Estimated by a model fitted to DFT

We ran ML-estimated HSE06 on the Cl_{i}-Mo_{Ga} complex in β-gallium oxide (remark: shallow levels aren't counted) and found that its (2+/1+) defect level above the top of the valence band is 2.25 eV. We ran estimated HSE06 on the v_{Ga}-W_{Ga} complex in wurtzite gallium nitride (P63mc, no. 186) (remark: shallow levels aren't counted) and found that its (2+/1+) defect level above the top of the valence band is 0.61 eV. When the N_{S}-Ga_{Mo} complex in 2H-molybdenum disulfide (P63/mmc, no. 194) is calculated with ML-predicted HSE06 (remark: shallow levels aren't counted), the (1-/2-) defect level above the top of the valence band is 0.66 eV. When Al on Ge's site next to interstitial vanadium (V, which isn't a vacancy) in diamond-cubic Ge (Fd-3m) is calculated with ML-estimated HSE06 (remark: shallow levels aren't counted), the (1+/0) defect level above the top of the valence band is 0.53 eV.